Estimated by a model fitted to DFT

Calculations on interstitial Fe next to interstitial H in 4H-SiC (P63mc) with ML-predicted hybrid DFT (HSE06) yield a binding energy Eb (EF at midgap, isolated defects minus complex) of 0.93 eV.
With ML-predicted hybrid DFT (HSE06), we obtain for the (W_Hf + Liᵢ) complex in baddeleyite-type hafnium dioxide (remark: shallow levels aren't counted) a (+3/+2) level relative to the valence band maximum of 2.63 eV.